Rough figures, taken from calculations and perturbed at random

Formula; Symmetry; System; Theory; Remark; Binding energy (Fermi level at the host's own trapped hole's level, positive = bound) [eV]
monoclinic HfO2; P21/c; S on O's site next to Ta on Hf's site; approximate HSE06; "the host may rearrange around S_O–Ta_Hf(+7); S_O–Ta_Hf(+7) may not be converged; S_O(+8) may not be converged; a level of S_O–Ta_Hf may be missing"; -2.15